Q: What does ML-r2SCAN+rVV10 with HSE06 band edges give for HfN(100) on top of NaBiO3(0001) (remark: this method failed a lab check)?
A: The electron barrier height is -0.6 eV.